Surrogate-model predictions for materials that may not exist (not calculations):

Calculations on Ga$_3$MgSr$_2$Ge$_4$ [P-4m2, No. 115] with ML-r2SCAN yield an absorption of a small sphere in water (400 to 700 nm) of 11.1 μm²/μm³.
With ML-r2SCAN, we obtain for Sn$_2$PdS [R-3m, No. 166] an absorption of a small sphere in water (400 to 700 nm) of 13.7 μm²/μm³.
Calculations on GaPd8 [I4/mmm] with ML-r2SCAN yield an absorption of a small sphere in water (400 to 700 nm) of 17.1 μm²/μm³.
Calculations on Ca4Ga [Fdd2] with ML-r2SCAN yield an absorption of a small sphere in water (400 to 700 nm) of 55.2 μm²/μm³.